Formula	Space group	System	Theory	Result
InZr<sub>3</sub>N<sub>5</sub>	Pm	temp. 300 K	ML-DFT-r2SCAN	tunnelling percent of conductivity 8.0
BaYPdSe<sub>3</sub>	P2<sub>1</sub>/m	-	ML-r²SCAN+rVV10	absorption of a small sphere in water (400 to 700 nm) 6.66 μm²/μm³
Hg<sub>9</sub>As<sub>2</sub>PI<sub>9</sub>	Cmc2<sub>1</sub>	-	ML-r²SCAN+rVV10 shifted to the HSE06 gap	efficiency of an ideal solar cell 0.5 μm thick by direct absorption 22.8 %
SrSc<sub>2</sub>S<sub>4</sub>	Cccm	neutral Sc vacancy, μ_Sc at the Sc-rich limit	ML-DFT-r2SCAN	unrelaxed formation energy 9.5 eV
TmMgV<sub>3</sub>C<sub>2</sub>N<sub>2</sub>O<sub>11</sub>	P-1	-	ML-DFT-r2SCAN	Debye temperature 491 K
LaSc<sub>2</sub>Al<sub>3</sub>Co<sub>3</sub>	Pmmm	-	ML-DFT-r2SCAN	width of hyperbolic range 0.000 eV
CsTl2LaCl6	R3	-	ML-r²SCAN shifted to the HSE06 gap + SOC	birefringence at 589 nm 0.0219
YPdSn	Pnma	-	ML-DFT-r2SCAN	Young's modulus 108 GPa